Estimated by a model fitted to DFT

With estimated r2SCAN+rVV10, we obtain for hexagonal BaAg5(10-10)/rhombohedral RbHoS2(10-14) (remark: this method failed a lab check: work of separation) a W_sep of 0.91 J m⁻².